{"compound": "Ni3PdTi3", "space_group": "Cmm2", "system": "(001)-oriented surface", "method": "ML-RPBE", "ΔE_OH* (RPBE) [eV]": -1.35}